ML-r2SCAN gives Co2Cr2TbBa2P5 (space group P3m1) (remark: 4f moments left out) a largest atomic moment of 2.82 μB.

ML-r2SCAN+U+rVV10 gives MoNa2Br6 (space group R-3) a largest atomic moment of 1.65 μB.